* tetragonal NiCdZn2O4 (I-42m, tetragonal): ML-r2SCAN, averaged at 300 K, over all directions average hole effective mass 2.03 m0
* trigonal KVMoO6 (P-31c, trigonal): ML-r²SCAN effective mass (holes) 3.2 m0
* monoclinic ZrTiMoS6 (Pc, monoclinic): ML-r2SCAN+U effective mass (holes) 1.31 m0
* triclinic Rb13Fe17O32 (P1, triclinic): ML-r2SCAN+U effective mass (holes) 16.8 m0
* LiAlSi (F-43m): ML-r²SCAN effective mass (holes) 0.310 m0
* orthorhombic Ba2MnTeSe2 (Pnma, orthorhombic): ML-r2SCAN+rVV10 effective mass (holes) 2.02 m0
* monoclinic CsNbTe6 (Cc, monoclinic): ML-r2SCAN+rVV10 effective mass (holes) 1.87 m0
* Rb2KNpO5 (Amm2): ML-r²SCAN effective mass (holes) 3.7 m0
* HfGe3Te7PtSe6 (Cc): ML-r2SCAN+rVV10 effective mass (holes) 0.91 m0
* monoclinic ordered Cs0.5Rb0.5SbO2 (C2, monoclinic): ML-r²SCAN effective mass (holes) 2.85 m0
* orthorhombic SrCaZnSbP (Cmc21, orthorhombic): ML-r2SCAN+rVV10 effective mass (holes) 0.292 m0
* BaSr5Te6 (C2/m): ML-r2SCAN+rVV10 effective mass (holes) 0.64 m0